Estimated by a model fitted to DFT

[ML-r²SCAN+rVV10] monoclinic TaTe2 (20-1) on tetragonal Co2B (110): work of separation per unit area = 1.83 J m⁻²
[ML-r²SCAN+rVV10] C2/c Pd5B2(201) on I4/mmm ZrH2(101): work of separation per unit area = 2.71 J m⁻²
[ML-r²SCAN+rVV10] P4/nmm ZrSiSe(001) on R-3m RbLuS2(10-14) (remark: this method failed a lab check: work of separation): work of separation per unit area = 0.36 J m⁻²
[ML-r²SCAN+rVV10] zinc-blende ZnTe (111)A on tetragonal BaTe2 (100): work of separation per unit area = 0.55 J m⁻²
[ML-r²SCAN+rVV10] Fe (110) in contact with TiC (110) (remark: this method has passed no lab check, and failed one on pairs that react): interface separation energy = 4.68 J m⁻²
[ML-r²SCAN+rVV10] hexagonal Tb (0001) on δ-NbN (100): work of separation per unit area = 2.91 J m⁻²
[ML-r²SCAN+rVV10] tetragonal BaS3 (101) on rhombohedral CuRhO2 (10-14): work of separation per unit area = 1.04 J m⁻²
[ML-r²SCAN+rVV10] tetragonal Ta2Ni (211) on fcc Al (110): work of separation per unit area = 4.5 J m⁻²